Estimates for ideal, clean interfaces

When a film of tetragonal NiSi3P4(100) on SiO2(100) [P41212] is calculated with ML-r²SCAN+rVV10, the work of separation W_sep is 1.59 J m⁻².
We ran ML-r²SCAN+rVV10 on I4/mmm TiH2(101) on I4/mmm Bi2O2Se(112) (remark: this method failed a lab check: work of separation) and found that its work of separation W_sep is 1.25 J m⁻².